ML-r²SCAN predicts that tetragonal In4Mg4Zn [I4/mmm, No. 139] has an interband ε2 at 0.75 eV of 100.
ML-r²SCAN predicts that orthorhombic Ba2Bi2Ca [Cmc2_1, No. 36] has an ε0 − ε∞ of 7.1.
ML-r²SCAN gives tetragonal Ga3TaZn4 [I4/mmm, No. 139] a shear wave velocity of 2.48 km s⁻¹.
ML-r²SCAN gives orthorhombic PtRh2Y6 [Immm, No. 71] a ħω_p (max) of 1.88 eV.
ML-r²SCAN predicts that CaHf4Zn6Sn2Sb3Au2 [P1] has an interband ε2 at 1.25 eV of 19.8.
ML-r²SCAN gives tetragonal CaPd2Sb2Sc [P4/mmm, No. 123] a shear wave velocity of 1.92 km s⁻¹.
ML-r²SCAN gives monoclinic Ga10S21Sn6 [C2/m, No. 12] a predicted spin-orbit-corrected direct band-gap energy of 1.89 eV.
ML-HSE06+SOC predicts that In0.4375Ga0.5625As0.5625P0.4375/In0.6875Al0.3125P on GaAs(001) has a predicted Eg(In0.4375Ga0.5625As0.5625P0.4375) of 1.28 eV.